# Predictions of a model fitted to DFT for possibly hypothetical materials (not calculations)

Crystal & Space group & Functional & Energy separation to the next conduction band of the same spin [eV] \\
\hline
Re2WS6 & P321 & ML-r²SCAN+U & 0.0 \\
CoLa2S5Sr & I4/mcm & ML-DFT (r2SCAN) & 0.2 \\
Cl6PuSr2 & C2/m & ML-r²SCAN+rVV10 & 0.3 \\
FeGd4OS6 & P63mc & ML-DFT (r2SCAN) & 0.0 \\